Estimates, from a fitted model

# ML-estimated Debye temperature Θ_D [K]; ML-estimated Young's modulus [GPa]; ML-estimated melting temperature [K]
NiCu2: 376 159 1300
YAsAu: 250 112 1700
NdO6: 272 41.3 740
LuTl0.2Ni0.8Cu4: 289 134 1300
Li2MgGe (space group Fm-3m): 463 81 1200
FeAs1.2Se0.8: 473 236 1300
ZrTaNbGePt: 288 232 2200
SnP3Ni: 352 137 990
cubic V0.89Ru1.11 (space group Pm-3m): 408 247 1800
YbCo0.6392Ni0.0408Si3.13: 428 171 1500
Sc4P6Ir7: 336 246 2000
Er0.98Hf0.02Rh3Si2: 424 245 2200
H4Na2O4Zn: 360 39.3 690
Nd26Si9Ru8: 200 72 1300
LaCo4Ge12 (space group Im-3): 378 159 1200
Yb2Ga2As2O11: 429 155 1700